## P42/mnm GeO2(100) on Ibam SiS2(010), fit 3
ML-r²SCAN+rVV10 with HSE06 band edges results
valence-band offset (GeO2 minus SiS2): -2.6 eV

## P-4m2 InGaSb2(100) [zincblende (110)] on C2/c LuNbO4(110)
ML-r²SCAN+rVV10 with HSE06 band edges results
valence-band offset (InGaSb2 minus LuNbO4): 3.1 eV

## LaCuOS (102)/CuCl (110) heterojunction
ML-r²SCAN+rVV10 with HSE06 band edges results
valence-band offset (LaCuOS minus CuCl): 0.5 eV

## Si (100)/Ca4Al6O13 (100) heterojunction
ML-r²SCAN+rVV10 with HSE06 band edges results
valence-band offset (Si minus Ca4Al6O13): 3.4 eV

## Cu3NbS4 (110)/V2Se9 (110) heterojunction
ML-r²SCAN+rVV10 with HSE06 band edges results
valence-band offset (Cu3NbS4 minus V2Se9): -0.1 eV

## SrO (100)/ZnAs2 (010) heterojunction
ML-r²SCAN+rVV10 with HSE06 band edges results
valence-band offset (SrO minus ZnAs2): -1.5 eV

## Ba2HfS4 (001)/ZnPtF6 (01-12) heterojunction
ML-r²SCAN+rVV10 with HSE06 band edges results
valence-band offset (Ba2HfS4 minus ZnPtF6): 2.6 eV

## P63/mmc WSe2(0001) on R-3 ZnPdF6(0001)
ML-r²SCAN+rVV10 with HSE06 band edges results
valence-band offset (WSe2 minus ZnPdF6): 3.3 eV

## SrTe (100)/ZnAs (010) heterojunction
ML-r²SCAN+rVV10 with HSE06 band edges results
valence-band offset (SrTe minus ZnAs): -0.6 eV

## FeSe2 (010)/GaAs (110) heterojunction
ML-r²SCAN+rVV10 with HSE06 band edges results
valence-band offset (FeSe2 minus GaAs): -0.1 eV

## CdP2 (010)/BaSnO3 (100) heterojunction
ML-r²SCAN+rVV10 with HSE06 band edges results
valence-band offset (CdP2 minus BaSnO3): 2.2 eV

## Pm-3m CsHgF3(110) on P21/c La2Si2O7(001)
ML-r²SCAN+rVV10 with HSE06 band edges results
valence-band offset (CsHgF3 minus La2Si2O7): 0.0 eV

## BiOCl (001)/BaSnO3 (110) heterojunction, coincidence cell 2
ML-r²SCAN+rVV10 with HSE06 band edges results
valence-band offset (BiOCl minus BaSnO3): -0.5 eV

## ZnSnP2 (110)/InGaAs2 (100) [zincblende (110)] heterojunction
ML-r²SCAN+rVV10 with HSE06 band edges results
valence-band offset (ZnSnP2 minus InGaAs2): -0.4 eV

## Cu3TaTe4 (100)/CuAlTe2 (001) heterojunction
ML-r²SCAN+rVV10 with HSE06 band edges results
valence-band offset (Cu3TaTe4 minus CuAlTe2): 0.6 eV

## LaBO3 (101)/ZnSiAs2 (100) heterojunction, coincidence cell 4
ML-r²SCAN+rVV10 with HSE06 band edges results
valence-band offset (LaBO3 minus ZnSiAs2): -2.8 eV

## R-3 CaSnF6(11-20) on P41212 SiO2(101)
ML-r²SCAN+rVV10 with HSE06 band edges results
valence-band offset (CaSnF6 minus SiO2): -1.9 eV

## LiOH (001)/GdTaO4 (001) heterojunction
ML-r²SCAN+rVV10 with HSE06 band edges results
remark: 4f levels left out
valence-band offset (LiOH minus GdTaO4): 0.3 eV

## LiCoO2 (0001)/OsAl2 (001) heterojunction, coincidence cell 2
ML-r²SCAN+rVV10 with HSE06 band edges results
valence-band offset (LiCoO2 minus OsAl2): -2.8 eV

## Ba2CaWO6 (110)/tetragonal BaTiO3 (100) heterojunction
ML-r²SCAN+rVV10 with HSE06 band edges results
valence-band offset (Ba2CaWO6 minus BaTiO3): -0.4 eV

## MgS (100)/AlF3 (11-20) heterojunction, coincidence cell 3
ML-r²SCAN+rVV10 with HSE06 band edges results
valence-band offset (MgS minus AlF3): 5.9 eV

## LaNbO4 (110)/SrBiO3 (011) heterojunction
ML-r²SCAN+rVV10 with HSE06 band edges results
valence-band offset (LaNbO4 minus SrBiO3): -1.8 eV

## BeS (110)/BaMoO4 (001) heterojunction
ML-r²SCAN+rVV10 with HSE06 band edges results
valence-band offset (BeS minus BaMoO4): 2.5 eV

## Ba3V2O8 (0001)/trigonal La2O3 (0001) heterojunction, coincidence cell 3
ML-r²SCAN+rVV10 with HSE06 band edges results
valence-band offset (Ba3V2O8 minus La2O3): -0.9 eV

## SrS2 (100)/NdOCl (001) heterojunction
ML-r²SCAN+rVV10 with HSE06 band edges results
remark: 4f levels left out
valence-band offset (SrS2 minus NdOCl): 3.2 eV

## P63/mmc InSe(0001) on R-3c ZnCO3(10-14)
ML-r²SCAN+rVV10 with HSE06 band edges results
valence-band offset (InSe minus ZnCO3): 2.6 eV

## P21/c As2Se3(010) on R-3c Al2O3(0001)
ML-r²SCAN+rVV10 with HSE06 band edges results
valence-band offset (As2Se3 minus Al2O3): 1.3 eV

## Fmmm Cs2P3(001) on F-43m InP(110)
ML-r²SCAN+rVV10 with HSE06 band edges results
valence-band offset (Cs2P3 minus InP): 1.6 eV

## HfS2 (0001)/Lu2O3 (110) heterojunction
ML-r²SCAN+rVV10 with HSE06 band edges results
valence-band offset (HfS2 minus Lu2O3): -0.3 eV

## Fm-3m LiCl(100) on P-1 Ca2V2O7(100)
ML-r²SCAN+rVV10 with HSE06 band edges results
valence-band offset (LiCl minus Ca2V2O7): 0.4 eV

## Fm-3m Ba2MgWO6(110) on I4/mmm Ca4Sb2O(001), fit 2
ML-r²SCAN+rVV10 with HSE06 band edges results
valence-band offset (Ba2MgWO6 minus Ca4Sb2O): -3.9 eV

## AgScO2 (0001)/BaF2 (111) heterojunction
ML-r²SCAN+rVV10 with HSE06 band edges results
valence-band offset (AgScO2 minus BaF2): 4.7 eV